These calculated values have been blurred a little, so none is exact

Formula & Symmetry & Case & Functional & Remark & Result \\
\hline
polar orthorhombic HfO2 & Pca21 & V_O-Si_Hf pair & approximate HSE06 & - & transition level above valence band (+1/0) 4.27 eV \\
4H-SiC & P63mc & Si on C's site next to vanadium (V, which isn't a vacancy) on Si's site & approximate HSE06 & - & transition level above valence band (+2/+1) 0.55 eV \\
HfZrO4 & Pc & N on O's site next to Ti on Hf's site, an ordered alloy & approximate HSE06 & - & transition level above valence band (+3/+1) 2.05 eV \\
alpha-Al2O3 & - & Cu_i defect & approximate HSE06 & the host may rearrange around Cu_i(-1) & transition level above valence band (+1/-1) 7.17 eV \\
InGaZnO4 & P2/m & Al on Zn's site next to a vacancy of Zn, an ordered alloy & approximate HSE06 & the host may rearrange around Al_Zn–v_Zn(+2); a lower state of Al_Zn–v_Zn(+2) may be missing & transition level above valence band (+2/-1) 1.06 eV \\
wurtzite GaN & P63mc & Fe on Ga's site next to interstitial Ga & approximate HSE06 & Fe_Ga–Ga_i(+3) has rearranged away from the named sites; Fe_Ga–Ga_i(+2) has rearranged away from the named sites & transition level above valence band (+3/+2) -0.01 eV \\